Rough figures, taken from calculations and perturbed at random

compound, symmetry, case, method, remark, result
4H-SiC, -, complex of a C interstitial and B incorporated on the C sublattice, approximate HSE06, B_C–C_i(+2) has rearranged away from the named sites; B_C–C_i(+1) has rearranged away from the named sites, trap level Et − Ev (+2/+1) 1.42 eV
monoclinic ZrO₂, -, complex of a F interstitial and Ti incorporated on the Zr sublattice, approximate HSE06, Ti_Zr–F_i(+1) can rearrange into a lower defect; Ti_Zr–F_i(+1) is lower with its parts further apart; the host may rearrange around Ti_Zr–F_i(+1); a lower state of Ti_Zr–F_i(+1) may be missing; the host may rearrange around Ti_Zr–F_i(0); Ti_Zr–F_i can rearrange into a lower defect, trap level Et − Ev (+1/0) 0.76 eV
monoclinic HfO₂, No. 14, complex of Y incorporated on the Hf sublattice and N incorporated on the O sublattice, approximate HSE06, the host may rearrange around N_O–Y_Hf(+1), trap level Et − Ev (+1/−2) 2.14 eV
theta-Al₂O₃, -, complex of the Al vacancy and Hf incorporated on the Al sublattice, approximate HSE06, -, trap level Et − Ev (+1/0) 1.21 eV